Rough figures, taken from calculations and perturbed at random.

The transition level ε(0/−2) measured from the VBM obtained with approximate r²SCAN for Al on B's site in h-BN (P63/mmc) (remark: some electrons of Al_B(-2) may be the host's own) is 4.33 eV.
According to approximate PBE0, the binding energy (positive = bound) for C_{Si}^{×} + Mg_{Si}^{×} → (C_{Si}-Mg_{Si})^{×} for the complex formed by C on the Si site and Mg on the Si site in beta-N4Si3 equals about 2.7 eV.
Going by approximate r²SCAN, the segregation energy from bulk InP for Sc in place of Al or In at the interface of In0.5Al0.5As on InP(001) (0.72×10¹⁴ per cm²) should be 0.0 eV.
Within the approximate r²SCAN approximation, the transition level ε(0/−1) measured from the VBM for N on O's site next to Ta on Hf's site in monoclinic HfO2 (P21/c) takes the value about 3.86 eV.
At the approximate r2SCAN+rVV10 with HSE06 band edges level, the CBM of MoSTe relative to GaSe for MoSTe on GaSe is about 0.0 eV.
For the complex formed by Ti on the Hf site and a H interstitial defect in hafnon (HfO4Si), the approximate r²SCAN binding energy (positive = bound) for Ti_{Hf}′′ + H_{i}′ → (Ti_{Hf}-H_{i})′′′ is -1.0 eV.
For the complex formed by Ca on the Al site and Si on the Al site in α-Al2O3 (R-3c) (remark: some electrons of Ca_Al–Si_Al(-4) may be the host's own; the host may rearrange around Ca_Al–Si_Al(-4); some electrons of Si_Al(-3) may be the host's own), the binding energy (positive = bound) for Ca_{Al}′ + Si_{Al}′′′ → (Ca_{Al}-Si_{Al})′′′′ expected from approximate r²SCAN is about -0.37 eV.
The approximate r²SCAN migration barrier along [0 0 1] for H diffusing interstitially in orthorhombic N2OSi2 (q=+1) is 1.47 eV.
According to approximate r²SCAN, the E_rel (Si site, Si0.75Ge0.25 interior, main interface site = 0) for interstitial Br at the Si0.75Ge0.25/Si(110) interface (sheet concentration of 1.19×10¹⁴ atoms/cm²) (remark: another sort of site lies lower; the alloy is an ordered stand-in) equals about -0.23 eV.
Going by approximate HSE06, the binding energy (positive = bound) for Fermi energy at the valence band edge for the complex formed by B on the Mg site and a vacancy on the Mg sublattice in MgO (Fm-3m) should be about 0.4 eV.
Estimated VBM of Be2C relative to KErS2 for the Fm-3m Be2C(111)/R-3m KErS2(0001) heterojunction (remark: 4f levels left out) (approximate r2SCAN+rVV10 with HSE06 band edges): about -1.3 eV.
The approximate r²SCAN functional places the E_seg at the most stable site for Li in Al at 800 K at about -0.6 eV.
For reference, the approximate r2SCAN+rVV10 ideal work of separation (W_sep) for Zr(0001) on top of VB(101) (CrB type) is 4.3 J m-2.
Next is the GaP0.5625As0.4375–In0.5625Ga0.4375As0.1875P0.8125 heterointerface, (001) orientation, at the in-plane lattice constant of GaAs, where approximate HSE06 + SOC puts the CBM of In0.5625Ga0.4375As0.1875P0.8125 relative to GaAs0.4375P0.5625 at about 0.00 eV.
Our approximate r²SCAN estimate of the energy of the lowest-lying structure found with net charge -2 and pair distance 3.98 Å, referenced to the closest pair for Ti on Mo's site next to a vacancy of S in 2H-MoS2 (P63/mmc) is about 0.14 eV.
Turning to Bi in place of N at the interface of Al0.25Ga0.75N on GaN(0001) (2.85×10¹⁴ per cm²), the approximate r²SCAN partitioning energy (bulk Al0.25Ga0.75N minus bulk GaN) amounts to 0.51 eV.
The shift in the Schottky barrier for electrons obtained with approximate HSE06 + SOC for Si-site As at the junction of amorphous Ti0.50(Si,Ge)0.50 with Si0.5Ge0.5 (sample no. 6, layer 3, site no. 1, local environment: 2 Ge, 2 Si) is -0.5 eV.
